Estimated by a model fitted to DFT

Crystal; Functional; Remark; Result
I4/mcm Ta2Ni(110) on P63/mmc MoSe2(0001); estimated r2SCAN+rVV10; this method failed a lab check: work of separation; work of interfacial separation 1.71 J m⁻²
film of α-Pt2Si(101) on rhombohedral BaNiF6(11-20); estimated r2SCAN+rVV10; this method failed a lab check: work of separation; work of interfacial separation 1 J m⁻²
film of rhombohedral Bi4Se3(0001) on tetragonal TiAl3(001); estimated r2SCAN+rVV10; -; work of interfacial separation 1.81 J m⁻²
film of fcc Au(110) on tetragonal BaHI(001); estimated r2SCAN+rVV10; this method failed a lab check: work of separation; work of interfacial separation 0.52 J m⁻²
film of cubic LaS(100) on Mn5Si3-type Y5Si3(10-10); estimated r2SCAN+rVV10; -; work of interfacial separation 1.46 J m⁻²
Pm-3m HoMg(100) on Fm-3m PrH2(111); estimated r2SCAN+rVV10; -; work of interfacial separation 1.55 J m⁻²
Hf-terminated HfB2(0001) (aluminium diboride structure)–Be(0001) interface; estimated r2SCAN+rVV10; this method has passed no lab check, and failed one on pairs that react; work of separation (WoS) 4.16 J m⁻²
P63/mcm Y5Si3(10-10) on Fm-3m CaSe(100); estimated r2SCAN+rVV10; this method failed a lab check: work of separation; work of interfacial separation 0.97 J m⁻²
film of tetragonal Hf3Si2(110) on tetragonal Nb5Ge3(110); estimated r2SCAN+rVV10; -; work of interfacial separation 4.14 J m⁻²
film of fcc Au(100) on α-SrBr2(001); estimated r2SCAN+rVV10; this method failed a lab check: work of separation; work of interfacial separation 0.55 J m⁻²
film of cubic YZn(110) on orthorhombic PtGe(101); estimated r2SCAN+rVV10; -; work of interfacial separation 3.02 J m⁻²
MgSiN2(100) (β-NaFeO2 structure)–CuPd(110) interface; estimated r2SCAN+rVV10; this method failed its lab check; work of separation (WoS) 2.11 J m⁻²
film of L12 NbIr3(100) on tetragonal PdHg(101); estimated r2SCAN+rVV10; -; work of interfacial separation 3.46 J m⁻²
film of CsCl-type NdZn(111) on fcc Ag(111); estimated r2SCAN+rVV10; -; work of interfacial separation 2.24 J m⁻²
Fm-3m PtSn2(110) on Fm-3m Ir(100); estimated r2SCAN+rVV10; -; work of interfacial separation 3.42 J m⁻²
Cmcm YGe(111) on P-421c Pd4Se(110); estimated r2SCAN+rVV10; -; work of interfacial separation 3.37 J m⁻²
film of cubic V3Si(100) on monazite NdPO4(010); estimated r2SCAN+rVV10; this method failed a lab check: work of separation; work of interfacial separation 1.34 J m⁻²
Cmcm NbB(010) on P6/mmm NbB2(11-20); estimated r2SCAN+rVV10; -; work of interfacial separation 4.81 J m⁻²
film of cubic ZrRu(110) on delafossite CuCrO2(1-102); estimated r2SCAN+rVV10; this method failed a lab check: work of separation; work of interfacial separation 2.4 J m⁻²
film of rhombohedral GeTe(11-20) on half-Heusler ZrCoBi(110); estimated r2SCAN+rVV10; -; work of interfacial separation 1.84 J m⁻²
film of β-Mo2N(100) on rhombohedral Bi2Te3(0001); estimated r2SCAN+rVV10; this method failed a lab check: work of separation; work of interfacial separation 1.32 J m⁻²
film of chalcopyrite AgAlTe2(110) on orthorhombic BeSiN2(100); estimated r2SCAN+rVV10; -; work of interfacial separation 1.81 J m⁻²
Pm-3m Ni3Si(111) on Pm-3m MgAg(111); estimated r2SCAN+rVV10; -; work of interfacial separation 2.62 J m⁻²
P63/mcm Ti5Si3(10-10) on P63/mmc Mg(10-11); estimated r2SCAN+rVV10; -; work of interfacial separation 2.52 J m⁻²
film of WC-type MoP(0001) on cubic K2PdCl6(111); estimated r2SCAN+rVV10; this method failed a lab check: work of separation; work of interfacial separation 2.35 J m⁻²
film of marcasite-type CuSe2(010) on monoclinic MoO2(010); estimated r2SCAN+rVV10; -; work of interfacial separation 0.34 J m⁻²
Fm-3m YB12(100) on Cmcm ZrSi(111); estimated r2SCAN+rVV10; -; work of interfacial separation 3.2 J m⁻²
film of cubic Co2MnSi(211) on trigonal Ta2C(10-10); estimated r2SCAN+rVV10; -; work of interfacial separation 4.66 J m⁻²
film of B2 YAg(100) on bcc Nb(110); estimated r2SCAN+rVV10; -; work of interfacial separation 2.84 J m⁻²
film of MAX-phase Ti2GaN(10-11) on rock-salt NaI(100); estimated r2SCAN+rVV10; this method failed a lab check: work of separation; work of interfacial separation 0.53 J m⁻²
film of β-Mo2N(100) on monoclinic HfS3(001); estimated r2SCAN+rVV10; this method failed a lab check: work of separation; work of interfacial separation 1.57 J m⁻²
film of B27-TiB(001) on orthorhombic Sr3As4(110); estimated r2SCAN+rVV10; this method failed a lab check: work of separation; work of interfacial separation 2.61 J m⁻²